{"formula": "film of orthorhombic BaTiO₃(100) on ZnAl₂Te₄(100)", "xc": "ML-r²SCAN+rVV10", "remark": "this method failed a lab check", "work of separation [J/m²]": 0.27}